Estimated by a model fitted to DFT

tetragonal V<sub>8</sub>N(100)/tetragonal Nb<sub>3</sub>B<sub>2</sub>(100) junction; ML-r2SCAN+rVV10; work of separation: 5.38 J/m²
α-Pt<sub>2</sub>Si(101)/cubic CaO(100) junction; ML-r2SCAN+rVV10 (remark: this method failed a lab check: work of separation); work of separation: 1.1 J/m²
MAX-phase Ti<sub>2</sub>GaN(0001)/cubic FeNi<sub>3</sub>(111) junction; ML-r2SCAN+rVV10; work of separation: 5.67 J/m²
Pm-3m NdCd(110) on I-43d Th3Sb4(110); ML-r2SCAN+rVV10 (remark: this method failed a lab check: work of separation); work of separation: 1.6 J/m²